Learned estimates of DFT results for possibly hypothetical materials

compound; symmetry; system; method; remark; result
ordered Mg₀.₂Cd₀.₈Te; R3m, rhombohedral; -; ML-r2SCAN and r2SCAN+rVV10; -; static dielectric constant 9.6
SrSnO₃–LaScO₃ heterointerface grown on KTaO₃(001); -; -; an ML model of a dielectric-dependent hybrid with spin–orbit coupling; this method failed a lab check; electron barrier from the first layer into the second 2.46 eV
YAs₃Te₆; P2₁/m, monoclinic; V(Te)⁰, Te-rich; ML-r2SCAN+rVV10; -; formation energy 0.93 eV
amorphous Sb17As16Se67; -; -; an ML model of a learned potential; -; density 4.72 g/cm³